Surrogate-model predictions

## P42/mnm IrO2 (101) on top of Pbcn W2C (010)
ML-predicted r2SCAN+rVV10 results
work of separation: 4.36 J/m²

## Ce (111)/RhSi (001) stack
ML-predicted r2SCAN+rVV10 results
remark: this method has passed no lab check, and failed one on pairs that react
work of separation: 3.08 J/m²

## Re (0001)/Sn-terminated SrSnO3 (010) stack
ML-predicted r2SCAN+rVV10 results
remark: this method failed a lab check: a work of adhesion's change between two substrates
work of separation: 2.36 J/m²

## I4/mcm Mo5Si3 (110) on top of I4/mmm Pt2Si (101)
ML-predicted r2SCAN+rVV10 results
work of separation: 3.47 J/m²

## K (110)/OsB2 (110) stack
ML-predicted r2SCAN+rVV10 results
remark: this method has passed no lab check, and failed one on pairs that react
work of separation: 1.4 J/m²

## Cmc21 WP2 (010) on top of I41/amd YSi2 (103)
ML-predicted r2SCAN+rVV10 results
work of separation: 1.52 J/m²

## P-31m Ta2N(10-10) on P-6m2 TaN(11-20)
ML-predicted r2SCAN+rVV10 results
work of separation: 4.49 J/m²

## C2/c Pd5B2 (100) on top of P63/mmc C (0001)
ML-predicted r2SCAN+rVV10 results
work of separation: 0.79 J/m²

## Fm-3m TaN(100) on Ibam Ba2ZnAs2(010)
ML-predicted r2SCAN+rVV10 results
remark: this method failed a lab check: work of separation
work of separation: 0.86 J/m²

## Fm-3m Co2MnSi (211) on top of P42/mnm MoO2 (100)
ML-predicted r2SCAN+rVV10 results
work of separation: 1.71 J/m²

## Pc Ag2ZnSiS4(010) on C2/c MgGeO3(110)
ML-predicted r2SCAN+rVV10 results
work of separation: 0.5 J/m²

## Fm-3m TaN (100) on top of Fm-3m Rb2TeCl6 (100)
ML-predicted r2SCAN+rVV10 results
remark: this method failed a lab check: work of separation
work of separation: 0.51 J/m²